Sc5PtCu4 (P4/mmm) / ML-r²SCAN / predicted energy band gap 0.00 eV
Ni3IrO5 (C2/m) / ML-r2SCAN+U+rVV10 / predicted energy band gap 0.04 eV